| formula | method | remark | energy of formation ΔE$_{f}$ [eV atom⁻¹] |
|---|---|---|---|
| amorphous Zr$_{0.49}$C$_{0.43}$H$_{0.08}$ (density 2.134 g/cm³) | ML-r2SCAN+rVV10 | a learned potential made the glass | -0.4 |
| amorphous Si$_{0.64}$P$_{0.29}$Mg$_{0.07}$O$_{x}$ | ML-r2SCAN+rVV10 | a learned potential made the glass | -2.8 |
| amorphous Ga$_{0.52}$In$_{0.25}$Ta$_{0.23}$O$_{x}$ | ML-r2SCAN+rVV10 | a learned potential made the glass | -2.2 |
| amorphous Sb$_{0.41}$Te$_{0.37}$As$_{0.22}$ | ML-r2SCAN+rVV10 | a learned potential made the glass | 0.1 |
| amorphous Ti30Ge30Mo25Ta15 oxide | ML-r2SCAN+rVV10 | a learned potential made the glass | -2.5 |
| amorphous Cu$_{0.51}$Mo$_{0.49}$ | ML-r²SCAN | a learned potential made the glass | 0.3 |
| amorphous Ta68Zr32 oxide | ML-r2SCAN+rVV10 | a learned potential made the glass | -3.2 |
| amorphous Sc$_{0.61}$Si$_{0.15}$Zr$_{0.13}$B$_{0.11}$ | ML-r²SCAN | a learned potential made the glass | -0.3 |
| amorphous Ni59N11Nb26P4 | ML-r²SCAN | a learned potential made the glass | -0.3 |
| amorphous silicon boron aluminum oxynitride (Si$_{0.56}$B$_{0.28}$Al$_{0.16}$O$_{1.083}$N$_{0.464}$) | ML-r2SCAN+rVV10 | a learned potential made the glass | -2.2 |
| amorphous Hf$_{0.51}$Zn$_{0.21}$Si$_{0.2}$Ga$_{0.08}$O$_{x}$ | ML-r2SCAN+rVV10 | a learned potential made the glass | -3.1 |
| amorphous Co$_{0.3}$N$_{0.25}$Ti$_{0.23}$W$_{0.22}$ | ML-r²SCAN | a learned potential made the glass | -0.4 |